# Output of a DFT surrogate

crystalline W3Tc on amorphous Al2O3 with 2 O/nm² between them
functional: ML-DFT (r2SCAN)
remark: a learned potential made the glass
ideal work of separation with unrelaxed surfaces: 2.1 J m-2